Surrogate-model predictions

monoclinic HfO$_{2}$ (space group P2$_{1}$/c, #14), Co-C pair ($\mathrm{Co_{i}}$–$\mathrm{C_{O}}$) / ML-estimated hybrid DFT (HSE06) (remark: shallow levels aren't counted) / transition level above valence band (+5/+3): 2.21 eV
aluminum nitride (AlN), O-Cr pair ($\mathrm{O_{i}}$–$\mathrm{Cr_{i}}$) / estimated hybrid DFT (HSE06) (remark: shallow levels aren't counted) / transition level below conduction band (-1/-2): 0.6 eV
4H-SiC, P-Li pair ($\mathrm{P_{C}}$–$\mathrm{Li_{Si}}$) / ML-estimated hybrid DFT (HSE06) / binding energy (positive if they attract) (Li_Si(-1) + P_C(+1) → Li_Si–P_C(0)): 1.38 eV
indium phosphide (InP), Cr-C pair ($\mathrm{Cr_{i}}$–$\mathrm{C_{In}}$) / ML-predicted hybrid DFT (HSE06) / binding energy (positive if they attract) (C_In(+1) + Cr_i(0) → C_In–Cr_i(+1)): 1.03 eV
ordered Hf$_{0.5}$Zr$_{0.5}$O$_{2}$ (space group Pc, #7), W-Ta pair ($\mathrm{W_{Hf}}$–$\mathrm{Ta_{Hf}}$), an ordered alloy / ML-estimated hybrid DFT (HSE06) / binding energy (positive if they attract) (between neutral defects): 0.22 eV
beta-Si$_{3}$N$_{4}$, vanadium at an interstitial site paired with Fe at the Si position / ML-estimated hybrid DFT (HSE06) (remark: shallow levels aren't counted) / transition level above valence band (-1/-2): 4.9 eV
gallium phosphide (GaP), C-Zn pair ($\mathrm{C_{i}}$–$\mathrm{Zn_{Ga}}$) / ML-estimated hybrid DFT (HSE06) (remark: shallow levels aren't counted) / transition level below conduction band (+1/0): 1.7 eV
Ge, Ni-Al pair ($\mathrm{Ni_{i}}$–$\mathrm{Al_{Ge}}$) / surrogate hybrid DFT (HSE06) / binding energy (positive if they attract) (Fermi level at the conduction band's bottom): 0.18 eV